K2Er4Al4CdIn in Fmm2 | ML-r2SCAN+rVV10 | Young's modulus 60 GPa
MgRu4Ti in Cmmm | ML-r²SCAN | Young's modulus 262 GPa
Ba3SrGa3Al3S12Te in P1 | ML-r²SCAN | Young's modulus 51 GPa
Ba24Ru5ReO36 in P-3 | ML-r²SCAN | Young's modulus 96 GPa